Surrogate-model predictions

Task: estimate the ML-estimated HSE06 result for Ga-site La with an adjacent Ga vacancy in charge state -3 in β-Ga2O3.
Answer: migration enthalpy 2.49 eV

Q: What does ML-predicted HSE06 give for Au atom at an interstitial site in charge state 0 in Si2N2O (orthorhombic)?
A: The migration energy is 0.5 eV.

Task: estimate the estimated HSE06 result for the Te_Ge-Na_i pair in germanium.
Answer: binding energy with pair and constituents neutral 0.13 eV

Task: estimate the estimated HSE06 result for Ca on Zr's site next to W on Hf's site in HfZrO4 [Pc] (an ordered alloy) (remark: shallow levels aren't counted).
Answer: position of the +2/0 level above the VBM 0.87 eV